To the reader: each result here is what a machine-learned model estimates the named functional would give, not a calculation or measurement. Some random noise has been added.

With the ML-estimated r2SCAN functional, the segregation energy for an interstitial C atom at the Si(001) face beneath a layer of TaGe2 (remark: an idealized interface) works out to -2.3 eV.
Modelling a substitutional Al atom located at the Ge(001)/MoNi4 (relaxed from COD 1523776) boundary (remark: an idealized interface) with ML-estimated r2SCAN, one finds that the energy of segregation (dopant at the optimal interface site minus dopant in the semiconductor) is -0.8 eV.
When a defect pair in monolayer WSe2 with an adsorbed H atom next to a single Ga atom replacing W is treated with ML-estimated HSE06, the binding energy (separated minus paired, all defects neutral) is 1.95 eV.
Question: For the first-neighbour pair formed by an extra Co atom between lattice sites and Al on the Ge sublattice in Ge (Fd-3m) (remark: all defects neutral), what is the binding energy in ML-estimated HSE06? Answer: about 1.4 eV.
If ML-estimated HSE06 is used for a complex of interstitial Mn and the Zr-on-Ge substitution at nearest-neighbour separation in Ge, the resulting pair binding strength (energy by which the neutral pair lies below its separate neutral constituents) is 2.2 eV.
In the ML-estimated HSE06 description of S at a site normally held by Ge with an interstitial Al atom as its nearest neighbour in SiGe (F-43m), the neutral-state binding energy is 2.39 eV.
At the ML-estimated HSE06 level, the neutral-state binding energy for silicon with the Cr_Si substitutional defect sitting right next to Cl on the Si sublattice is 2.13 eV.
What does ML-estimated HSE06 give for the attachment energy (one extra neutral interstitial joining a neutral cluster, positive if bound) of one H atom in an interstitial position trapped by a complex of one vacancy and two Sn on adjoining lattice sites in germanium? 2.1 eV.
In this work, the interface segregation energy (referenced to the dopant inside the semiconductor, negative if the best interface site attracts it) for an interstitial Co atom at the interface of SiGe(001) with an overlayer of ZrGe2 (remark: an idealized interface) at the ML-estimated r2SCAN level is -2.4 eV.
The predicted segregation energy (energy change on moving the dopant from inside the semiconductor to its most stable interface site) for a substitutional As atom in the interfacial region of amorphous Ba0.8La0.2O1.1/Si(001) (remark: an idealized interface; a learned potential made the glass), using ML-estimated r2SCAN, is -0.3 eV.
Within ML-estimated r2SCAN+rVV10, the relaxed work of separation (cost per unit area of detaching the film, with the impurity on the more favourable face) for Ti(0001) on Sr-ended SrHfO3(010) (orthorhombic perovskite structure) with 6.5e14 atoms/cm² of F trapped beneath the film (remark: this method failed a lab check: a work of adhesion's change between two substrates) comes to 1.5 J/m².
For the Ru(0001)/V-ended VB2(0001) (aluminium diboride structure) interface with 1.3e15 atoms/cm² of S (remark: this method has passed no lab check, and failed one on pairs that react), ML-estimated r2SCAN+rVV10 gives the relaxed adhesion energy (work per area to split the interface, minimized over which surface keeps the impurity) as 1.8 J/m2.
The total binding energy (energy released on assembling the neutral cluster from isolated neutral defects) for a single BiS3V defect in Si, according to ML-estimated HSE06, is 10.5 eV.
Checked the ML-estimated HSE06 pair binding strength (energy by which the neutral pair lies below its separate neutral constituents) for the nearest-neighbour pair of the Fe_Zn substitutional defect and an extra O atom between lattice sites in wurtzite ZnO and got 2.3 eV.
